formula & symmetry & functional & m$_e$* (DOS) [m0] \\
\hline
Lu$_3$Ag$_3$TiSe$_8$ (lutetium silver titanium selenide) & R$\bar{3}$m & ML-r2SCAN+rVV10 & 4.8 \\